ML-hybrid DFT (HSE06) gives In2O4Sr (space group P6322) a predicted band gap of 2.75 eV.
ML-DD-r2SCANH with spin-orbit coupling gives As4MgSn2Zn (space group I-4) a predicted band gap of 0.93 eV.
ML-hybrid DFT (HSE06) predicts that MgO4TiZn (space group P4122) has a predicted band gap of 4.64 eV.
ML-hybrid DFT (HSE06) gives AcAu3Te4 (space group I4/mmm) a predicted band gap of 0.00 eV.
ML-hybrid DFT (HSE06) gives Ca15Ge9O32 (space group P1) a predicted band gap of 3.84 eV.
ML-hybrid DFT (HSE06) gives O12PY6 (space group R-3) a predicted band gap of 0.00 eV.
ML-hybrid DFT (HSE06) predicts that Cd4CuSI2 (space group Fm-3m) has a predicted band gap of 0.00 eV.
ML-hybrid DFT (HSE06) predicts that Cs3Cu3NaPaRb12Sb8 (space group P21/c) has a predicted band gap of 1.55 eV.